Neural-network predictions for known or invented materials (not simulated directly)

- Ca₂AsI (space group No. 166): ML-r²SCAN and r²SCAN+rVV10 clamped-ion dielectric permittivity ε(∞) 5.60